Machine-learning estimates, not calculations

rock-salt MgO, native oxygen interstitial adjacent to an yttrium dopant on a magnesium site by estimated HSE06 -> pair binding energy (energy released on pairing) for neutral pair from neutral constituents 2.44 eV